Neural-network predictions for real and hypothetical materials (not first-principles results).

[ML-DFT-r2SCAN] Pb2Sc6Te3Se (C2/m): cohesive energy with spin-orbit coupling = 4.20 eV/atom
[ML-DFT-r2SCAN] BiRbSiO4 (P21/m): cohesive energy with spin-orbit coupling = 4.73 eV/atom